Please note that all values here are machine-learned estimates of the indicated method's results, not actual calculations or measurements. Some random noise has been added.

Estimated HSE06 puts the pair binding strength (energy by which the neutral pair lies below its separate neutral constituents) for the Ni-on-Ti substitution and a single Sb atom replacing O side by side in TiO2 (I41/amd) at about 4.0 eV.
The neutral-pair binding energy for the first-neighbour pair formed by the Sb_O substitutional defect and a single Ru interstitial in SnO2 (P42/mnm), according to estimated HSE06, is about 1.4 eV.
What does estimated HSE06 give for the neutral complex binding energy of the 1NN complex of an interstitial vanadium atom with an interstitial N atom in BN (P63/mmc)? about 3.8 eV.
For the pair stabilization energy (energy saved by combining two neutral defects into a neutral complex) for a pair of adjacent defects in monolayer WS2 comprising the Fe adatom and a single La atom replacing W, the estimated HSE06 value is about 2.71 eV.
Here the pair binding energy for C (Fd-3m) containing Fe at an interstitial site and substitutional Ba as nearest neighbours (remark: all defects neutral) is given by estimated HSE06 as about 6.0 eV.
The short answer is that the estimated HSE06 neutral binding energy (referenced to the two isolated neutral defects, positive if pairing is favoured) for the nearest-neighbour configuration of one Sc atom in an interstitial position and the Zn_i defect in InP (F-43m) is 0.5 eV.
Density functional theory with estimated HSE06 puts the binding energy (neutral pair relative to its separate neutral parts, positive if bound) for the first-neighbour pair formed by an extra Mn atom between lattice sites and one Ag atom in place of a host Zn atom in zinc-blende ZnS at 3.3 eV.
At the estimated HSE06 level, the pair binding energy (energy of the isolated neutral defects minus that of the neutral pair) for a defect pair in Hf0.5Zr0.5O2 in hafnia's polar orthorhombic form, with Hf and Zr in alternate (001) planes with Pd on the Zr sublattice next to Ta occupying one Hf site is 3.8 eV.
Estimated HSE06 neutral-state binding energy for an extra Fe atom between lattice sites next to an interstitial B atom in ZnTe: 3.02 eV.
For substitutional La on the Zr site directly beside Cd on the Zr sublattice in Hf0.5Zr0.5O2 in hafnia's polar orthorhombic form, with Hf and Zr in alternate (001) planes, we find the estimated HSE06 complex binding energy (sum of the two neutral formation energies minus that of the neutral pair) to be -0.09 eV.
Method: estimated HSE06; property: binding energy (drop in energy from two distant neutral defects to one neutral pair); structure: the first-neighbour pair formed by an added Pd atom on top of the layer and an extra F atom on the monolayer in monolayer MoTe2; value: 2.03 eV.
Result for the nearest-neighbour configuration of Al substituting for Mg and an extra F atom between lattice sites in MgO, estimated HSE06 level, binding energy (separated minus paired, all defects neutral): 5.3 eV.
Using estimated HSE06, we find that the binding energy (energy released when two neutral defects form a neutral pair) for monoclinic ZrO2 containing interstitial Pd and vanadium substituting for Zr as nearest neighbours is 1.0 eV.
The defect binding energy (pair and separate parts all uncharged, positive means bound) obtained with estimated HSE06 for N occupying one O site next to Sn at a site normally held by Zr in ZrSiO4 (I41/amd) is 0.4 eV.
The estimated HSE06 value of the pair stabilization energy (energy saved by combining two neutral defects into a neutral complex) for Bi substituting for Zn with one Pt atom in an interstitial position as its nearest neighbour in crystalline InGaZnO4, with Ga and Zn ordered in rows is about 0.8 eV.
For a pair of adjacent defects in zinc-blende AlAs comprising Ba occupying one Al site and a single Al vacancy, estimated HSE06 gives the complex binding energy (sum of the two neutral formation energies minus that of the neutral pair) as about 1.89 eV.
